{"compound": "Ta3Pb electrode on a-Al2O3", "method": "ML-DFT-r2SCAN", "remark": "a learned potential made the glass; this method failed a lab check", "effective work function [eV]": 4.25}